Values estimated by a neural network for known or invented materials (not simulated directly):

Compound  Space group  Method  Remark  Result
Ba₃H₂O₆Si₂  P3̄m1  ML-r²SCAN+rVV10  -  shear modulus 36 GPa
amorphous Zr83Pt17 oxide  -  ML-r²SCAN with HSE06's shift  a learned potential made the glass; this method failed a lab check  predicted Tauc gap 4.4 eV
Zr5ZnSi3  P63/mcm  ML-r2SCAN meta-GGA  -  plasma frequency 3.0 eV
NiP/3C-SiC(110) Schottky junction  -  ML-r²SCAN with HSE06 band edges  this method failed a lab check  electron barrier 0.5 eV